Rough figures, taken from calculations and perturbed at random.

Applied to Ga diffusing interstitially in orthorhombic yttrium fluoride (singly positive), approximate DFT-r2SCAN gives the ΔEm ([0 1 0] direction) as about 0.57 eV.
Estimated energy barrier for migration within the (0 0 1) plane for Vac_O-mediated F_O diffusion in wurtzite zinc oxide (singly positive) (approximate DFT-r2SCAN): 1.6 eV.
The approximate DFT-r2SCAN prediction for the barrier to long-range migration in three dimensions of Al diffusing interstitially in bixbyite yttrium oxide (singly positive) is 0.78 eV.
If approximate DFT-r2SCAN is used for H diffusing interstitially in wurtzite aluminum nitride (singly negative), the resulting ΔEm ([0 0 1] direction) is about 1.68 eV.
In this work, the ΔEm ([0 0 1] direction) for Au migration by the interstitial mechanism in HfSiO4 (I41/amd, zircon-type, charge +1) at the approximate DFT-HSE06 level is 0.2 eV.
Checked the approximate DFT-HSE06 barrier to long-range migration in three dimensions for Vac_In-mediated Be_In diffusion in bixbyite indium oxide (net charge -4) (remark: The guest and the vacancy have formal charges of one sign, so they may repel, and be kept together only by the definition) and got 1.79 eV.
We consider Vac_Ta-mediated Sn_Ta diffusion in WC-type tantalum nitride, for which the approximate DFT-r2SCAN Em (along [0 0 1] and possibly other directions) is 4.43 eV.
Going by approximate DFT-r2SCAN, the barrier to long-range migration in three dimensions for Vac_Sn-mediated Zr_Sn diffusion in rutile tin dioxide (net charge -4) should be about 3.19 eV.
For Vac_Mo-mediated Pt_Mo diffusion in bcc molybdenum, we find the approximate DFT-r2SCAN barrier to long-range migration in three dimensions to be 1.66 eV.
At the approximate DFT-r2SCAN level, the barrier to long-range migration in three dimensions for Au migration by the vacancy mechanism in Nb (Im-3m, bcc, on Nb's site, paired with a vacancy of Nb) is 0.85 eV.
The entry for Vac_W-mediated Ta_W diffusion in bcc tungsten records the approximate DFT-r2SCAN barrier to long-range migration in three dimensions as 1.9 eV.
